# ML estimates for real and hypothetical materials (not first-principles results)

SiFe4Ru (P-3m1) by ML-r2SCAN → Im ε_inter at ħω = 1.5 eV 30.8